Estimated by a model fitted to DFT

crystal; theory; remark; result
Pm-3m SrHg(100) on P-6m2 LiPd(10-11); ML-r²SCAN+rVV10; -; work per unit area to separate the interface into two free surfaces 1.69 J m-2
RuAl (110) on top of Sc2Si2O7 (110); ML-r²SCAN+rVV10; this method failed a lab check: a work of adhesion's change between two substrates; reversible work per unit area to separate the interface into two free surfaces 1.1 J m-2
Na (110) on Mo3Ga (111); ML-r²SCAN+rVV10; -; work per unit area to separate the interface into two free surfaces 1.54 J m-2
Pnna SnWO4(010) on R-3c CaCO3(10-11); ML-r²SCAN+rVV10; -; work per unit area to separate the interface into two free surfaces 0.6 J m-2
Fm-3m NdSb(100) on R-3m NaLuS2(0001); ML-r²SCAN+rVV10; this method failed a lab check: work of separation; work per unit area to separate the interface into two free surfaces 0.37 J m-2
CoSi (110) on Hf (10-11); ML-r²SCAN+rVV10; -; work per unit area to separate the interface into two free surfaces 4.14 J m-2
TiAl (001) on ZrSi (001); ML-r²SCAN+rVV10; -; work per unit area to separate the interface into two free surfaces 3.49 J m-2
Pd20Te7 (01-12) on tetragonal YSi2 (001); ML-r²SCAN+rVV10; -; work per unit area to separate the interface into two free surfaces 2.99 J m-2